Crystal; Symmetry; Functional; Predicted absorption onset relative to the band gap [eV]
orthorhombic PuBa2CsO5; Immm; ML-r2SCAN+U shifted to the HSE06 gap; 0.311
trigonal GaPbNaF6; P312; ML-r2SCAN shifted to the HSE06 gap; 0.210
orthorhombic O14H15N3S; Pna2_1; ML-r2SCAN+rVV10 shifted to the HSE06 gap; 0.113
triclinic C8H9FBr4O; P-1; ML-r2SCAN+rVV10 shifted to the HSE06 gap; 0.099
tetragonal OsRb3H7; P4_2/mnm; ML-r2SCAN shifted to the HSE06 gap; 0.468
Ca2Zn2As3; C2/m; ML-r2SCAN+rVV10 shifted to the HSE06 gap; 0.432
trigonal Mn3Na6Br14; P3; ML-r2SCAN+U+rVV10 shifted to the HSE06 gap; 0.031
Ca2WMoO6; P21/c; ML-r2SCAN+U shifted to the HSE06 gap; 0.573
monoclinic ScBeKO3; P2_1/m; ML-r2SCAN shifted to the HSE06 gap; 0.287
orthorhombic AsH24RhS2N24; P2_12_12_1; ML-r2SCAN+rVV10 shifted to the HSE06 gap; 0.099
cubic CrCsK2Cl6; Fm-3m; ML-r2SCAN+U+rVV10 shifted to the HSE06 gap; 0.259
monoclinic V4MnNiO12; C2; ML-r2SCAN+U shifted to the HSE06 gap; 0.068
C4H3F3O4; Ibam; ML-r2SCAN+rVV10 shifted to the HSE06 gap; 0.114
triclinic Co12H32O22Ir2; P-1; ML-r2SCAN+rVV10 shifted to the HSE06 gap; 0.364
orthorhombic CdTlBrCl2; Cmcm; ML-r2SCAN+rVV10 shifted to the HSE06 gap; 0.330
triclinic BiNb3UAc3KO18; P-1; ML-r2SCAN shifted to the HSE06 gap; 0.173